## Ti4GaC3 [P63/mmc], (0001) surface
an ML model of the study of adsorption in HSE06+D4 (starting from r2SCAN's structures) results
energy change on chlorine adsorption using the HSE06 hybrid functional with Grimme's D4 dispersion: -3.41 eV